ML-HSE06 hybrid DFT gives Mg2ZnCo2H12 [P-1] a predicted band gap of 3.50 eV.

ML-r²SCAN+rVV10 with HSE06 band edges predicts that orthorhombic ScGe<sub>2</sub>(021) deposited on tetragonal TeO<sub>2</sub>(101) (remark: this method failed a lab check) has a Schottky barrier height for electrons of 1.39 eV.

ML-r2SCAN meta-GGA gives a neutral vacancy on the N sublattice (V<sub>N</sub>) in As1 La3 N1 [No. 12] (in the nitrogen-rich limit) an energy of formation of 3.64 eV.

ML-r²SCAN+rVV10 predicts that the cubic YNiSb(110)/cubic BaSnO<sub>3</sub>(100) interface (remark: this method failed a lab check) has an interface separation energy of 2.06 J/m2.

ML-r²SCAN, quasi-harmonic to first order predicts that Pd3 Pt3 Ti1 [No. 166] has an α<sub>V</sub>/3 at 300 K (r2SCAN) of 10.4 ppm/K.

ML-DD-RSH-CAM gives an In antisite on the Sr site (In<sub>Sr</sub>) in strontium thioindate [No. 70] (remark: further charges may be stable) a (+1/0) CTL above the VBM of 1.85 eV.

ML-r2SCAN meta-GGA predicts that Ag1 Gd1 Mo2 O8 [No. 60] has a B<sub>0</sub> of 71 GPa.

ML-r2SCAN meta-GGA gives Ca2Ni4SiSb3 [P-4m2] a plasma frequency of 4.45 eV.

ML-RPBE gives the (100) face of Ga1 Pt6 U1 [No. 123] a H adsorption energy (RPBE) of -0.27 eV.

ML-r²SCAN+rVV10 gives Pt1 S2 Zn1 [No. 131] a B<sub>0</sub> of 104 GPa.

ML-r²SCAN+rVV10 predicts that amorphous Hf47Sc39La14 oxide (remark: a learned potential made the glass) has a mass density (ρ) of 7.03 g/cm³.

ML-HSE06+SOC predicts that the Al<sub>0.875</sub>In<sub>0.125</sub>As/Al<sub>0.3125</sub>Ga<sub>0.6875</sub>As<sub>0.5625</sub>Sb<sub>0.4375</sub> heterojunction on a (001) InP substrate (remark: this method failed a lab check) has a VBO (first layer relative to the second layer) of -0.60 eV.

ML-r²SCAN+rVV10 gives Fm-3m HoAs(100) on Fm-3m RbCl(100) (remark: this method failed a lab check) an interface separation energy of 0.44 J/m2.

ML-r²SCAN+rVV10 predicts that P4/mmm MnIr(112) on Fddd TiSi2(111) (remark: this method failed a lab check) has an interface separation energy of 4.13 J/m2.

ML-r2SCAN meta-GGA predicts that the (10-17) surface of Y2AlTe [R-3m] has a surface energy of 0.71 J/m2.

ML-r²SCAN+rVV10 gives Al2 B10 Be1 Co20 Ho1 [No. 164] an E<sub>f</sub> of -0.27 eV atom⁻¹.